Machine-learning estimates, not calculations

At the ML-estimated r2SCAN+rVV10 level, Au(111) on ZnTiO3(10−14) (ilmenite structure) (remark: this method failed a lab check: a work of adhesion's change between two substrates) shows a work of separation of 0.73 J/m².
According to ML-estimated r2SCAN+rVV10, P63/mmc Be(0001) on F-43m AlSb(111)A (remark: this method failed a lab check: work of separation) has a work of separation of 1.09 J/m².
According to ML-estimated r2SCAN+rVV10, a tetragonal TaO2 (110)/orthorhombic TiSi (001) stack has a work of separation of 1.41 J/m².
At the ML-estimated r2SCAN+rVV10 level, a tetragonal WO3 (001)/orthorhombic antiperovskite Ba3GeO (010) stack shows a work of separation of 1.74 J/m².